# Values estimated by a neural network for known or invented materials

ML-r2SCAN+rVV10 with HSE06 band edges predicts that Ca3AsN(100) on Bi2Al4O9(010) has a conduction offset (film less substrate) of 0.92 eV.